orthorhombic Ca₂YTe₃ (#71), interstitial Ca (Caᵢ) diffusion, path: the easiest by ML-r²SCAN+rVV10 on a learned potential's paths -> migration barrier 0.7 eV
triclinic NiGeRh (#2) by ML-r2SCAN -> estimated electronic band gap 0.0 eV